Estimates for ideal, clean interfaces

Formula, Theory, Remark, Work of separation [J m⁻²]
hexagonal NbN(10-10) on Ag2SeO4(011), surrogate r2SCAN+rVV10, this method failed a lab check: work of separation, 0.86
ScNi2(110) on Rh2P(110), surrogate r2SCAN+rVV10, -, 4.13
Ti2GaN(10-11) on Ti3SiC2(0001), surrogate r2SCAN+rVV10, -, 4.02
Pd3Te2(010) on Ti(10-10), surrogate r2SCAN+rVV10, -, 3.64
YB4(100) on CaAgAs(0001), surrogate r2SCAN+rVV10, this method failed a lab check: work of separation, 1.85
ZrTe2(0001) on Ni3Si(110), surrogate r2SCAN+rVV10, -, 1.85
Mg(10-11) on TbAs(100), surrogate r2SCAN+rVV10, -, 1.2
ZrNi3(10-10) on RbI(100), surrogate r2SCAN+rVV10, this method failed a lab check: work of separation, 0.72
Pm(0001) on ZrTe2(0001), surrogate r2SCAN+rVV10, -, 1.73
PtAl(110) on Rh(100), surrogate r2SCAN+rVV10, -, 4.22
Mo3Te4(10-11) on Mo2C(111), surrogate r2SCAN+rVV10, -, 2.32
P4/nmm BiOI(001) on R-3m NaLuS2(0001), surrogate r2SCAN+rVV10, -, 0.29
Co2B(101) on LiO(10-10), surrogate r2SCAN+rVV10, this method failed a lab check: work of separation, 1
I-42d CuAlTe2(001) on P-3m1 SrMg2As2(10-11), surrogate r2SCAN+rVV10, -, 0.36
I4/mmm In(001) on Fd-3m La2Sn2O7(100), surrogate r2SCAN+rVV10, this method failed a lab check: work of separation, 1.98
Im-3m K(110) on Pna21 ZnGeN2(010), surrogate r2SCAN+rVV10, this method failed a lab check: work of separation, 0.96
Pt(100) on Ga(111), surrogate r2SCAN+rVV10, -, 4.3
Zr3Te(110) on ScRh3(100), surrogate r2SCAN+rVV10, -, 5.6
Al(001)/ReO3(110) interface, surrogate r2SCAN+rVV10, "this method has passed no lab check, and failed one on pairs that react", 1.59
Pd3P2S8(0001) on RbTmO2(0001), surrogate r2SCAN+rVV10, -, 0.55
Al(001)/TiSi(210) interface, surrogate r2SCAN+rVV10, "this method has passed no lab check, and failed one on pairs that react", 2.16
cubic C(110) on PbF2(111), surrogate r2SCAN+rVV10, -, 0.73
CuAu(110) on Rh(110), surrogate r2SCAN+rVV10, -, 3.72
monoclinic MoO2(100) on CaGeN2(100), surrogate r2SCAN+rVV10, this method failed a lab check: work of separation, 2.24